This document contains no calculations or measurements, only machine-learned estimates of what each named method would give. Some random noise has been added.

Method: estimated HSE06; property: complex binding energy for neutral pair from neutral constituents (isolated defects minus complex); structure: interstitial Co next to interstitial Nb in zinc-blende InP (F-43m); value: 1.58 eV.
Method: estimated r2SCAN; property: minimum segregation energy (interface minus semiconductor interior, at the most favourable site); structure: the antimony (arsenic type)/germanium (001) interface with the vanadium interstitial (remark: an idealized interface); value: about -1.5 eV.
For reference, the estimated r2SCAN solute segregation energy (energy with the dopant at its preferred interface site less that with it in the semiconductor) for one Sb atom in place of a host Si atom placed at the Y₅Sn₃-on-silicon (001) interface (remark: an idealized interface) is -1.03 eV.
The binding energy (energy cost of separating the pair) for neutral pair from neutral constituents for the Cl_O-S_O associate in alpha-alumina, according to estimated HSE06, is 0.0 eV.
Based on estimated r2SCAN, the relaxed film-substrate work of separation for the interface between gold (111) and ditantalum silicide (112) containing an amount of B equivalent to 0.50 ML (remark: not checked against measurements) is estimated at 2.4 J/m2.
At the estimated HSE06 level, the pair binding energy (energy of the isolated neutral defects minus that of the neutral pair) for the defect formed when a single Mo vacancy captures an adsorbed Zn atom in single-layer molybdenum ditelluride is about 2.9 eV.
For Li on Si's site next to interstitial Mn in zinc-blende SiGe (F-43m, an ordered alloy), the estimated HSE06 binding energy (positive if they attract) (between neutral defects) is about 2.34 eV.
The value we adopt for the estimated HSE06 binding energy (positive if they attract) (between neutral defects) of a Ti–Pt defect pair (Ti_{i}–Pt_{i}) in α-Ge is 1.2 eV.
For a bromine–sodium defect pair (BrGe–NaGe) in zinc-blende Si₀.₅Ge₀.₅ (F-43m, chemically ordered alloy), the estimated HSE06 E_bind (isolated defects minus complex) for neutral defects is 3.2 eV.
Density functional theory with estimated HSE06 puts the binding energy (positive if they attract) (between neutral defects) for the complex formed by beryllium incorporated on the germanium sublattice and tin incorporated on the germanium sublattice in zinc-blende Si0.5Ge0.5 (ordered alloy phase) at 0.4 eV.
Here the dopant segregation energy for an interface between rhodium germanide and silicon (001) containing the Zr interstitial (remark: an idealized interface) is given by estimated r2SCAN as -2.92 eV.
The estimated r2SCAN+rVV10 data give the work of adhesion (energy per area to part the interface into relaxed surfaces, leaving the impurity where the energy is lower) for gold (001)/iridium monosilicide (011) with 3.4 C atoms per square nanometre between film and substrate (remark: this method has passed no lab check, and failed one on pairs that react) as about 2.4 J/m2.
Checked the estimated HSE06 cluster binding energy (isolated neutral vacancy and dopants minus the neutral cluster) for the vacancy-dopant cluster SiN2V in Ge and got about 2.98 eV.
